# Values estimated by a neural network for real and hypothetical materials (not first-principles results)

formula  symmetry  method  density [g/cm³]
OsSi2W4  #5  ML-DFT-r2SCAN  16.0
Cu4LaP3  #63  ML-DFT-r2SCAN  6.41